Q: What does ML-r²SCAN give for Sn4As6O13 (I4/mmm)?
A: The shear modulus is 14.9 GPa.

Task: estimate the ML-r2SCAN with hybrid band edges result for monolayer WSe2 with an amorphous La2O3 overlayer (remark: a learned potential made the glass; this method failed a lab check).
Answer: electron barrier 3.08 eV

Task: estimate the ML-HSE06 result for tetragonal Zn2GeTiCl4 (I-4, no. 82).
Answer: electronic permittivity 4.68

Q: What does ML-r²SCAN give for tetragonal Pd9In2Te (P4/mmm, no. 123)?
A: The plasma frequency is 2.84 eV.

Q: What does ML-r²SCAN give for orthorhombic CaScO(BO3) (Ccc2, no. 37)?
A: The electronic permittivity by r2SCAN is 3.34.

Task: estimate the ML-r²SCAN result for a neutral sulfur-site vacancy in tetragonal Cu3SbS4 (I-42m, no. 121) (S-rich).
Answer: formation energy 0.96 eV

Task: estimate the ML model of a dielectric-dependent hybrid with spin–orbit coupling result for the KNb0.25Ta0.75O3–PbHfO3 heterointerface, (001) orientation, at the in-plane lattice constant of PrScO3 (remark: this method failed a lab check).
Answer: electron barrier from the first layer into the second 0.69 eV

Q: What does ML-r2SCAN and r2SCAN+rVV10 give for triclinic MgGa2TeO3 (P1, no. 1)?
A: The electronic permittivity is 4.79.